ZrYNbOx glass (Zr:Y:Nb = 52:37:11)
functional: ML-r2SCAN+rVV10
remark: a learned potential made the glass
mass density: 5.37 g/cm³

amorphous La57Ni27Hf16 oxide
functional: ML-r2SCAN+rVV10
remark: a learned potential made the glass
mass density: 6.78 g/cm³

Si-B-O-N glass (cation ratio Si:B = 63:37, N/(N+O) = 0.18)
functional: ML-r2SCAN+rVV10
remark: a learned potential made the glass
mass density: 2.18 g/cm³

ZnLaOx glass (Zn:La = 57:43)
functional: ML-r2SCAN+rVV10
remark: a learned potential made the glass
mass density: 5.98 g/cm³

amorphous Fe72Ti28
functional: ML-r²SCAN
remark: a learned potential made the glass
mass density: 6.73 g/cm³

Si-Y-O-N glass (cation ratio Si:Y = 75:25, N/(N+O) = 0.78)
functional: ML-r2SCAN+rVV10
remark: a learned potential made the glass
mass density: 3.63 g/cm³

amorphous Hf54Ga46 oxide
functional: ML-r2SCAN+rVV10
remark: a learned potential made the glass
mass density: 7.70 g/cm³

AlYSiOx glass (Al:Y:Si = 60:30:10)
functional: ML-r2SCAN+rVV10
remark: a learned potential made the glass
mass density: 3.75 g/cm³

zirconium niobium tin oxide glass (Nb/(Zr+Nb+Sn) = 0.07, Sn/(Zr+Nb+Sn) = 0.05)
functional: ML-r2SCAN+rVV10
remark: a learned potential made the glass
mass density: 5.54 g/cm³

tin silicon tellurium zirconium oxide glass (Sn0.54Si0.21Te0.2Zr0.05O2)
functional: ML-r2SCAN+rVV10
remark: a learned potential made the glass
mass density: 5.32 g/cm³

Ga–Sb–Se glass (9 at.% Ga, 13 at.% Sb and 78 at.% Se)
functional: ML-r2SCAN+rVV10
remark: a learned potential made the glass
mass density: 4.68 g/cm³

KAlInOx glass (K:Al:In = 43:43:14)
functional: ML-r2SCAN+rVV10
remark: a learned potential made the glass
mass density: 3.22 g/cm³

AlBSiOx glass (Al:B:Si = 58:37:5)
functional: ML-r2SCAN+rVV10
remark: a learned potential made the glass
mass density: 2.66 g/cm³

Zr-O-N glass (N/(N+O) = 0.11)
functional: ML-r2SCAN+rVV10
remark: a learned potential made the glass
mass density: 5.53 g/cm³

Zr–Mo–Cu–N glass (66 at.% Zr, 19 at.% Mo, 6 at.% Cu and 9 at.% N)
functional: ML-r²SCAN
remark: a learned potential made the glass
mass density: 7.14 g/cm³

Sr–Se–S glass (53 at.% Sr, 8 at.% Se and 39 at.% S)
functional: ML-r2SCAN+rVV10
remark: a learned potential made the glass
mass density: 4.02 g/cm³

ZnZrGeSiOx glass (Zn:Zr:Ge:Si = 32:32:22:14)
functional: ML-r2SCAN+rVV10
remark: a learned potential made the glass
mass density: 4.75 g/cm³

glassy W–Ni (53 at.% W and 47 at.% Ni)
functional: ML-r²SCAN
remark: a learned potential made the glass
mass density: 15.59 g/cm³

amorphous Si45Mg38Hf17 oxide
functional: ML-r2SCAN+rVV10
remark: a learned potential made the glass
mass density: 4.04 g/cm³

niobium tellurium oxide glass (Te/(Nb+Te) = 0.21)
functional: ML-r2SCAN+rVV10
remark: a learned potential made the glass
mass density: 4.49 g/cm³

HfSrPOx glass (Hf:Sr:P = 71:25:4)
functional: ML-r2SCAN+rVV10
remark: a learned potential made the glass
mass density: 7.77 g/cm³

amorphous Si59La23Nb11Ca7 oxide
functional: ML-r2SCAN+rVV10
remark: a learned potential made the glass
mass density: 3.73 g/cm³

GaGeInOx glass (Ga:Ge:In = 42:33:25)
functional: ML-r2SCAN+rVV10
remark: a learned potential made the glass
mass density: 5.36 g/cm³

glassy Ni–Fe–B (54 at.% Ni, 27 at.% Fe and 19 at.% B)
functional: ML-r²SCAN
remark: a learned potential made the glass
mass density: 8.05 g/cm³

amorphous Bi79Hf21 oxynitride with 34% N
functional: ML-r2SCAN+rVV10
remark: a learned potential made the glass
mass density: 8.55 g/cm³

HfAlTiGeOx glass (Hf:Al:Ti:Ge = 41:32:22:5)
functional: ML-r2SCAN+rVV10
remark: a learned potential made the glass
mass density: 6.34 g/cm³

ZrSrHfPOx glass (Zr:Sr:Hf:P = 65:22:7:6)
functional: ML-r2SCAN+rVV10
remark: a learned potential made the glass
mass density: 5.26 g/cm³

Sn–W–Sb–S glass (30 at.% Sn, 28 at.% W, 8 at.% Sb and 34 at.% S)
functional: ML-r2SCAN+rVV10
remark: a learned potential made the glass
mass density: 7.81 g/cm³

glassy W–Al–Co (56 at.% W, 25 at.% Al and 19 at.% Co)
functional: ML-r²SCAN
remark: a learned potential made the glass
mass density: 13.70 g/cm³

SiLaSrOx glass (Si:La:Sr = 53:27:20)
functional: ML-r2SCAN+rVV10
remark: a learned potential made the glass
mass density: 4.11 g/cm³

NbCaTiAlOx glass (Nb:Ca:Ti:Al = 54:23:16:7)
functional: ML-r2SCAN+rVV10
remark: a learned potential made the glass
mass density: 4.14 g/cm³

yttrium boron oxide glass (Y0.78B0.22O1.5)
functional: ML-r2SCAN+rVV10
remark: a learned potential made the glass
mass density: 4.75 g/cm³